A fitted model's guesses for real and hypothetical materials (not calculations).

At the ML-r²SCAN with hybrid band edges level, SiGe₃ with a P₀.₇In₀.₃O₂.₂ overlayer (remark: a learned potential made the glass; this method failed a lab check) shows a conduction-band offset ΔEc (barrier for electrons) of 2.43 eV.
According to ML-r²SCAN, FePt2Bi4 (R-3m) has a free-carrier plasma frequency of 4.28 eV.
According to ML-r²SCAN+rVV10, CuAu(101) on C(0001) (graphite structure) (remark: this method failed a lab check) has a reversible work per unit area to separate the interface into two free surfaces of 0.47 J/m^2.
According to ML-r²SCAN, Ac3 Pb1 Rb3 S8 (Cccm) has a hole mass of 2.20 m0.
At the ML-r²SCAN+rVV10 level, Cr(110)/Ta-terminated Ta₂B(001) (CuAl2 structure) (remark: this method failed a lab check) shows a reversible work per unit area to separate the interface into two free surfaces of 4.64 J/m^2.
According to an ML model of a learned potential, non-crystalline lanthanum silicon strontium oxide (Si/(La+Si+Sr) = 0.33, Sr/(La+Si+Sr) = 0.31) has a mass density ρm of 4.66 g/cm³.
According to ML-r²SCAN with HSE06 band edges, VPd2 on 4H-SiC(000-1) (remark: this method failed a lab check) has a Schottky barrier Φn of 1.17 eV.
At the ML-r²SCAN level, C2 Ge2 Ti3 Zr1 (P3m1) shows a ΔEf of -0.87 eV atom⁻¹.